ML estimates for known or invented materials (not simulated directly):

Formula  Symmetry  Method  Interband ε2 (0.75 eV)
GaCuLaGe2  I-4m2  ML-r²SCAN  38.5